Estimates for ideal, clean interfaces

Crystal, Theory, Remark, Work of separation per unit area [J m⁻²]
film of Al(110) on YB4(100), estimated r2SCAN+rVV10, -, 2.47
film of ZrNi3(10-10) on AgCuS(100), estimated r2SCAN+rVV10, this method failed a lab check: work of separation, 2.47